According to ML-HSE06, TiZr₄Hf₃O₁₆ (space group P-42m) has a formation energy of -3.5 eV atom⁻¹.
According to ML-r2SCAN+rVV10, the (0001) face of BeKP (space group P6₃/mmc) has an IP of 1.2 eV.
At the ML-r2SCAN+rVV10 level, the (01-18) face of SnPd₂K₂ (space group R-3m) shows a surface energy σ of 0.4 J m-2.
According to ML-r2SCAN+rVV10 with HSE06 band edges, rhodium ditelluride/gallium telluride monolayer (remark: this method failed a lab check) has an electron barrier height of 1.1 eV.